{"formula": "tetragonal CaHCl (001) covered by hexagonal AuSn (0001)", "xc": "ML-r2SCAN+rVV10 with HSE06 band edges", "remark": "this method failed a lab check", "electron barrier [eV]": 2.1}
{"formula": "AgF (100) (Fm-3m) covered by hexagonal Cd (10-10)", "xc": "ML-r2SCAN+rVV10 with HSE06 band edges", "remark": "this method failed a lab check", "electron barrier [eV]": 0.1}
{"formula": "trigonal CaMg2Sb2 (0001) covered by fcc Ag (111)", "xc": "ML-r2SCAN+rVV10 with HSE06 band edges", "remark": "this method failed a lab check", "electron barrier [eV]": 0.7}
{"formula": "Pm-3n W(110) on Fddd Sc2Te3(001)", "xc": "ML-r2SCAN+rVV10 with HSE06 band edges", "remark": "this method failed a lab check", "electron barrier [eV]": 0.2}
{"formula": "Fm-3m Au(100) on P63mc CdBr2(0001) [4H polytype]", "xc": "ML-r2SCAN+rVV10 with HSE06 band edges", "remark": "this method failed a lab check", "electron barrier [eV]": 0.5}
{"formula": "Fm-3m Yb(100) on P4/nmm SrHBr(001)", "xc": "ML-r2SCAN+rVV10 with HSE06 band edges", "remark": "this method failed a lab check", "electron barrier [eV]": 0.4}
{"formula": "orthorhombic Bi2GeO5 (100) covered by cubic TaC (100)", "xc": "ML-r2SCAN+rVV10 with HSE06 band edges", "remark": "this method failed a lab check", "electron barrier [eV]": 0.6}
{"formula": "rock-salt NaI (100) covered by fcc Cu (111)", "xc": "ML-r2SCAN+rVV10 with HSE06 band edges", "remark": "this method failed a lab check", "electron barrier [eV]": 1.8}
{"formula": "rhombohedral NaBiO3 (0001) covered by bcc Cs (111)", "xc": "ML-r2SCAN+rVV10 with HSE06 band edges", "remark": "this method failed a lab check", "electron barrier [eV]": -0.7}
{"formula": "tetragonal Si3Ge (112) [diamond structure (110)] covered by cementite-type Cr3C (010)", "xc": "ML-r2SCAN+rVV10 with HSE06 band edges", "remark": "this method failed a lab check", "electron barrier [eV]": 0.4}
{"formula": "orthorhombic AlInN2 (010) [wurtzite (10-10)] covered by cubic LaPb3 (111)", "xc": "ML-r2SCAN+rVV10 with HSE06 band edges", "remark": "this method failed a lab check", "electron barrier [eV]": 0.7}
{"formula": "Pm-3m LaZn(111) on P63/mmc ScAl3C3(0001)", "xc": "ML-r2SCAN+rVV10 with HSE06 band edges", "remark": "this method failed a lab check", "electron barrier [eV]": 0.3}